Machine-learning estimates for materials that may not exist

The (110) surface of ScCo₄Ga₅ (P4/mmm, No. 123) was studied in ML-r2SCAN, where its H₂O adsorption energy using the regularized-restored SCAN (r²SCAN) functional equals -0.83 eV. The (100) surface of Hf₂Nb₃Si₄ (P2₁/c, No. 14) was studied in ML-RPBE, where its RPBE ΔE_ads(*N) equals -1.05 eV. The (123) surface of Ca₃Ag₄Cu₇ (Immm, No. 71) was studied in ML-r2SCAN, where its CO adsorption energy using the regularized-restored SCAN (r²SCAN) functional equals -0.98 eV. The (010) surface of Nb₁₉Ga₂₀ (P1̄, No. 2) was studied in ML-r2SCAN, where its energy of nitrogen adsorption with the regularized-restored SCAN (r²SCAN) functional equals -1.78 eV. The (112̄0) surface of AcMo₆S₈ (R3̄, No. 148) was studied in ML-RPBE, where its RPBE ΔE_ads(*C) equals 3.49 eV. The (102) surface of Al₂InFe₁₂Rh (P4/nmm, No. 129) was studied in ML-RPBE, where its ΔE_ads(OH) at the RPBE level equals -0.74 eV. Within an ML model of the study of adsorption in HSE06+D4 (starting from r2SCAN's structures), the (100) surface of Mg₂SnSiP₄ (I4̄, No. 82) is found to have a HSE06-D4 E_ad of O of -1.19 eV. Within ML-RPBE, the (314) surface of Cu₄Bi₈Pt₃Rh₉ (I4/mmm, No. 139) is found to have a RPBE ΔE_ads(*C) of 2.40 eV. Within ML-r2SCAN, the (100) surface of ZrTi₂In₂Cu (Imm2, No. 44) is found to have an energy of nitrogen adsorption with the regularized-restored SCAN (r²SCAN) functional of -2.78 eV. The (011) surface of RuSb (Pnma) was studied in an ML model of the study of adsorption in HSE06 (starting from r2SCAN's structures), where its adsorption energy E_ads of S at the HSE06 level equals -1.10 eV. The (201̄) surface of Ca₂InTaO₆ (C2/m, No. 12) was studied in ML-BEEF-vdW, on RPBE's structures, where its E_ads(H) from BEEF-vdW equals 0.09 eV. The (100) surface of AlSbO₃ (Pnma, No. 62) was studied in an ML model of the study of adsorption in HSE06+D4 (starting from r2SCAN+rVV10's structures), where its HSE06-D4 E_ad of H equals 0.60 eV. Within ML-RPBE, the (101) surface of Zr₂ScSi₂Ge₂ (P2/m, No. 10) is found to have a RPBE ΔE_ads(*N) of -0.86 eV. Within ML-BEEF-vdW, on RPBE's structures, the (310) surface of diiron silicide (Fe₂Si) (I4/mcm, No. 140) is found to have an E_ads(S) from BEEF-vdW of -1.93 eV. Within ML-r2SCAN, the (100) surface of Ag₄CdP₁₂ (Pbcn, No. 60) is found to have a H₂O adsorption energy using the regularized-restored SCAN (r²SCAN) functional of -0.52 eV. Within an ML model of the study of adsorption in HSE06+D4 (starting from r2SCAN's structures), the (112) surface of ThYGa₃ (I4mm, No. 107) is found to have a HSE06-D4 E_ad of H of -0.66 eV.